Surrogate-model predictions

With ML-r2SCAN+rVV10, we obtain for P-6m2 WC(11-20) on P63/mmc Ti3Al(0001) a work of separation per unit area of 5.9 J/m².

With ML-r2SCAN+rVV10, we obtain for inverse perovskite Ti3InN(100) on a tetragonal TaRu(101) substrate a work of separation per unit area of 4.3 J/m².

With ML-r2SCAN+rVV10, we obtain for Ni(001)/V2C(110) (remark: this method has passed no lab check, and failed one on pairs that react) an interface separation energy of 4.6 J/m².

Calculations on I-42d AgGaSe2(110) on Fm-3m YN(100) with ML-r2SCAN+rVV10 yield a work of separation per unit area of 0.7 J/m².

Calculations on I4/mmm Ba2ZnN2(001) on Pnma SrCaGe(001) with ML-r2SCAN+rVV10 yield a work of separation per unit area of 1 J/m².

With ML-r2SCAN+rVV10, we obtain for I4/m Nb5Te4(110) on Cmmm Nb5B6(010) a work of separation per unit area of 2.3 J/m².

Calculations on cubic AgCl(100) on an orthorhombic OsAs2(101) substrate with ML-r2SCAN+rVV10 yield a work of separation per unit area of 1 J/m².

Calculations on Na(110)/CaCO3(10−14) with ML-r2SCAN+rVV10 (remark: this method failed a lab check: a work of adhesion's change between two substrates) yield an interface separation energy of 0.4 J/m².

Calculations on tetragonal FePt(100) on a cubic Co3O4(100) substrate with ML-r2SCAN+rVV10 (remark: this method failed a lab check: work of separation) yield a work of separation per unit area of 3 J/m².

With ML-r2SCAN+rVV10, we obtain for orthorhombic FeAl3Si2(001) on a trigonal IrGe4(10-11) substrate a work of separation per unit area of 2.6 J/m².

Calculations on P4/mmm TiAl(101) on P63/mmc Ti2GaC(0001) with ML-r2SCAN+rVV10 yield a work of separation per unit area of 4.1 J/m².

Calculations on R-3m Y2C(10-14) on Fd-3m ZrW2(110) with ML-r2SCAN+rVV10 yield a work of separation per unit area of 3.1 J/m².